Surrogate-model predictions for materials that may not exist

| compound | space group | case | theory | remark | result |
|---|---|---|---|---|---|
| ordered In0.2Al0.8Sb | Imm2, No. 44 | In-site Mn (Mn_{In}) | ML-HSE06 | further charges may be stable | transition level below conduction band (0/-1) 1.49 eV |
| Sr3Ga3Ge2SbO14 | P321, No. 150 | neutral vacant Sr site (Va_{Sr}), Sr-rich | ML-r²SCAN | - | change of net moment 0.08 μB |